Values estimated by a neural network for materials that may not exist:

Task: estimate the ML-r2SCAN meta-GGA result for the (210) surface of intermetallic Y4SnBi3 (Pm-3m).
Answer: r2SCAN-calculated adsorption energy E_ads for H2O -1.0 eV

Q: What does ML-DD-RSH-CAM give for the S vacancy in W3Se4S2 (P-6m2) (remark: further charges may be stable)?
A: The (-1/0) acceptor level above the valence band is 1.0 eV.

Task: estimate the ML-r²SCAN+rVV10 result for I41/amd Sn(100) on Pm-3m Ti3InN(110) (remark: this method failed a lab check).
Answer: work of separation W_sep 3.2 J/m^2

Q: What does ML-r2SCAN meta-GGA give for the Rh(Co) alloy at 700 K?
A: The ΔG_seg at grain boundaries is -0.2 eV.

Q: What does ML-r²SCAN+rVV10 give for K9TaNb2Te6Se6 (Cmce)?
A: The enthalpy of formation is -1.2 eV/atom.

Task: estimate the ML-r²SCAN and r²SCAN+rVV10 result for Sn2GeS3 (P-1).
Answer: optical dielectric constant 12

Task: estimate the ML-r2SCAN meta-GGA result for ordered Zr0.5Ti0.5Rh2Zn (P4/mmm).
Answer: enthalpy of formation -0.8 eV/atom

Task: estimate the ML-r²SCAN+rVV10 result for tantalum silver bismuth oxide (Ta2Ag3BiO10) (Pm).
Answer: estimated VBM–CBM gap 0.0 eV

Task: estimate the ML-r2SCAN meta-GGA result for amorphous SiO2/HfO2 with an oxide layer of 50% Eu and 50% Sc (remark: a learned potential made the glass; this method failed a lab check; the HfO2 is largely crystalline).
Answer: ΔVth -0.28 V

Task: estimate the ML-r²SCAN+rVV10 result for a-Al0.73La0.27O1.5 (remark: a learned potential made the glass).
Answer: material density 4.2 g cm⁻³

Q: What does ML-HSE06 hybrid DFT give for cesium sodium titanium sulfide (Cs2Na2TiS4) (C2/m)?
A: The estimated VBM–CBM gap is 3.1 eV.

Q: What does ML-r2SCAN meta-GGA give for cesium platinum hydride (Cs2PtH4) (P42/mnm) (remark: without LO-TO splitting)?
A: The ω_max(Γ) is 2055 cm⁻¹.

Q: What does ML-r2SCAN meta-GGA give for the amorphous SiO2/HfO2 interface modified by an oxide layer of 50 at.% Ba and 50 at.% Ti on a cation basis (remark: a learned potential made the glass; this method failed a lab check; the HfO2 is largely crystalline)?
A: The ΔVth is -0.78 V.

Q: What does ML-r²SCAN+rVV10 give for a-SiAlBOxNy (Si:Al:B = 46:44:10, O:N = 74:26) (remark: a learned potential made the glass)?
A: The formation energy is -2.5 eV/atom.

Task: estimate the ML-HSE06 + spin-orbit coupling result for the junction between Al0.5625Ga0.4375As0.75P0.25 and GaP0.125As0.875, pseudomorphic on Zn0.875Mg0.125S(110) (remark: this method failed a lab check).
Answer: Ec(second layer) - Ec(first layer) 0.2 eV

Task: estimate the ML-r2SCAN meta-GGA result for Sr3GeO (Imma).
Answer: estimated VBM–CBM gap 0.4 eV